Estimated by a model fitted to DFT

c-Si, complex of Te on the Si site and a Cr interstitial | ML-predicted HSE06 | binding energy (Fermi level at the conduction band's bottom) 0.75 eV
cuprite Cu2O, Na_Cu-Sc_Cu complex | ML-estimated HSE06 | neutral binding energy 0.13 eV
diamond-cubic Ge [Fd-3m], first-neighbour pair formed by Al at a site normally held by Ge and the K interstitial | estimated HSE06 | binding energy (Fermi level at mid-gap) 0.41 eV
w-AlN, C occupying one N site immediately neighbouring the Re_Al substitutional defect | ML-HSE06 | energy lowering upon pairing, C_N(0) + Re_Al(+2) → C_N–Re_Al(+2) 1.72 eV
wurtzite GaN, complex of iron on the gallium site and substitutional hafnium on the gallium sublattice | ML-estimated HSE06 | pair binding energy (Fe_Ga(0) + Hf_Ga(+1) → Fe_Ga–Hf_Ga(+1)) 0.09 eV
bixbyite In2O3 [Ia-3], nearest-neighbor pair of a F atom at an interstitial site and a Na_In substitution | estimated HSE06 | binding energy of the -1 complex 1.02 eV
InGaZnO4 [P2/m], Ca-on-Ga substitution with the Al_Zn substitutional defect as its nearest neighbour, an ordered alloy | ML-HSE06 | binding energy of the +1 complex 0.14 eV
monoclinic HfO2, single W atom replacing Hf directly beside the Be_i defect | estimated HSE06 | neutral binding energy 0.47 eV
CuAu-I ordered InGaAs2 [P-4m2], Si substituting for In paired with a Na interstitial, an ordered alloy | estimated HSE06 | binding energy (positive if they attract) (between neutral defects) -0.4 eV
β-Si3N4, substitutional C on the Si site next to C occupying one Si site | ML-predicted HSE06 | pair binding energy at total charge -2 1.55 eV
HfZrO4 [Pc], nearest-neighbor pair of an Y atom occupying a Hf site and substitutional B on the Hf sublattice, an ordered alloy | ML-predicted HSE06 | E_B (neutral) 1.3 eV
3C-SiC, Cl on C's site next to Te on Si's site | ML-predicted HSE06 | complex binding energy with E_F at the valence band's top -3.1 eV